compound, space group, case, method, remark, result
triclinic CaGe2O5, -, "Yb-on-Ge substitution, growth conditions giving the lowest defect formation energy", ML-r²SCAN with HSE06 band edges, further charges may be stable, energy of defect formation with the Fermi level at the gap centre 2.1 eV
KNaLaLi(BO3)2, P21/c, temperature: 300, ML-r2SCAN meta-GGA, -, "isotope-pure κ_ph at T = 300 K, averaged over directions (BTE, r2SCAN) 1.2 W/mK"
Cu(111)–Al-terminated 211 MAX-structured Ta2AlC(0001) interface, -, -, ML-r²SCAN+rVV10, this method failed a lab check, work of interfacial separation per unit area 3.6 J/m^2
Nb4 Ru5 Sn4, "Pmm2, orthorhombic", -, ML-r2SCAN meta-GGA, -, ħω_p 1.6 eV
amorphous Sc8Te92, -, -, ML-r²SCAN+rVV10, a learned potential made the glass, ΔE_f 0.0 eV per atom
NaBaAgSiO4, P213, -, ML-r2SCAN meta-GGA, -, ΔE_f -2.4 eV per atom
amorphous Hf67B21Si12, -, -, ML-r2SCAN meta-GGA, a learned potential made the glass, gravimetric density 12.2 g/cm3
In4 Sc5, "P63/mcm, hexagonal", -, ML-r2SCAN meta-GGA, -, estimated E_gap 0.0 eV
Hf1 Pt2 Sn1, "Cmcm, orthorhombic", -, ML-HSE06 hybrid DFT, -, estimated E_gap 0.0 eV
B2 S2 Se2 Sr1, "Cccm, orthorhombic", -, ML-r²SCAN+rVV10, without LO-TO splitting, highest-frequency Γ mode without LO–TO splitting 773 1/cm
Ge1 I12 Pd1 Pt3, "P-31c, trigonal", -, ML-GW (G₀W₀@r²SCAN), -, estimated E_gap 1.4 eV
Y3Hf2Ge3, P-3, -, ML-r2SCAN meta-GGA, -, bulk modulus 90 GPa
(105) B1 Ge2 Sc2 surface, "I4/mmm, tetragonal", -, ML-r2SCAN meta-GGA, -, electron work function 4.0 eV
(312) Co7 Ge1 surface, "Pm-3, cubic", -, ML-r2SCAN meta-GGA, -, surface formation energy 2.1 J/m^2
amorphous Si20Y9.3Ta2.8Ti2.4O65.6, -, -, ML-HSE06 hybrid DFT, a learned potential made the glass, estimated gap with tail states 4.9 eV
TlGdW2O8, R3m, -, ML-HSE06 hybrid DFT, -, ε_inf 3.8